Estimates, from a fitted model

# ML-estimated volume per atom [Å³]; ML-estimated Debye temperature [K]; ML-estimated linear thermal expansion coefficient [10⁻⁶/K]; ML-estimated bulk modulus [GPa]
MgCu2SnS3.6Te0.4: 21 280 8.6 64
KGe4OF9: 16.0 220 26.7 19
Al5NdO13Pr2Zn: 11.2 560 8.6 170
K2WBr5O: 29 130 34.3 15
Li6Ag2Ge3Mo3O19: 12.0 380 12.8 72
Ru6CuO2Br4H4: 15.7 210 16.6 41
Sn2Pb: 30 150 19.1 46
CaBa3SiN4: 19.2 270 13.2 69
FeSmGe: 19.4 290 12.2 90
PbEuF7: 14.9 230 15.0 43
Hf3Te6O6F11: 18.1 200 17.2 34
AlC2H6SeBr3: 17.3 160 29.2 9
AgReSe4: 22 170 13.7 45
MgSr2TeO6: 12.4 510 10.5 140
monoclinic MoFeSmO6 (P21/c, #14): 13.3 390 6.7 110
VCoAg2F7: 13.3 270 15.4 65
AgH6C5Br2ClO4: 13.6 200 26.5 13
BaY5.9Er0.1Si3Au6O24F2: 13.3 360 8.1 140
Pt4Ce: 18.1 250 8.9 190
Sr2YCu3O7 (Pmmm): 12.5 440 14.4 120
NiHOF (Pnma): 9.1 470 15.6 68
Y4Si2Se3O7: 15.2 390 9.8 110
CuErSeF: 17.0 270 14.7 80
AgCsC2S2N2: 23 140 26.4 12
ZnAl2PS4Br7: 29 160 23.2 13
RbDyMgSe3 (Cmcm): 29 200 18.9 29
Ni3AlRb3CsF13: 15.3 340 20.6 49
SnH9C2NO: 10.4 250 26.9 10
In2GeO: 19.9 240 12.6 77
AgH2O9P3: 12.3 320 18.7 33
Ag9Fe3Pr2As7: 18.7 220 18.3 90
NiLa2B4O10: 10.3 540 10.2 140